Machine-learning estimates for possibly hypothetical materials (not simulated directly)

ML-r²SCAN predicts that the Ga$_{31}$FeO$_{48}$(20$\bar{1}$) surface in P1 has a specific surface energy of 1.38 J/m².
an ML model of a dielectric-dependent hybrid+SOC predicts that the BiAl0.25Lu0.75O3–SrZr0.25Sn0.75O3 heterointerface, pseudomorphic on SrTiO3(001) (remark: this method failed a lab check) has a valence band step from SrZr$_{0.25}$Sn$_{0.75}$O$_{3}$ to BiAl$_{0.25}$Lu$_{0.75}$O$_{3}$ of 1.71 eV.
ML-r2SCAN+rVV10 on a learned potential's paths predicts that Te vacancy (Va$_{\mathrm{Te}}$) diffusion in TeS in Fm$\bar{3}$m (ion charge: 2, path: the easiest) has a migration barrier of 0.59 eV.
ML-r2SCAN with HSE06's shift predicts that glassy FeGeTe (atomic ratio Fe:Ge:Te = 38:24:38) (remark: a learned potential made the glass; this method failed a lab check) has a predicted E$_{Tauc}$ of 1.30 eV.
ML-HSE06+SOC predicts that In$_{0.1875}$Al$_{0.6875}$Ga$_{0.125}$N/In$_{0.3125}$Al$_{0.625}$Ga$_{0.0625}$N (substrate: Al$_{0.1875}$Ga$_{0.8125}$N(10$\bar{1}$0)) (remark: this method failed a lab check) has a conduction band step from In$_{0.1875}$Al$_{0.6875}$Ga$_{0.125}$N to In$_{0.3125}$Al$_{0.625}$Ga$_{0.0625}$N of -0.43 eV.
ML-r²SCAN predicts that Pt$_{12}$Pd$_{3}$W in P4/mmm has a bulk elastic modulus of 256 GPa.
ML-r2SCAN+rVV10 predicts that glassy Ti$_{20.4}$Ta$_{8.8}$La$_{3.2}$O$_{67.6}$ (remark: a learned potential made the glass) has a density (d) of 5.50 g/cm^3.
ML-HSE gives the Ba$_{\mathrm{Cs}}$ defect in AuCs$_{2}$Po in Cmcm (remark: further charges may be stable) a (+/0) level relative to the valence band maximum of 1.56 eV.